Neural-network predictions (not first-principles results)

a-Ca₂Ga₂O₅ deposited on 4H-SiC
functional: ML-r2SCAN with hybrid band edges
remark: a learned potential made the glass; this method failed a lab check
electron barrier: -0.60 eV

MgCdHgO₃ (P1̄)
functional: ML-HSE
predicted band gap: 2.32 eV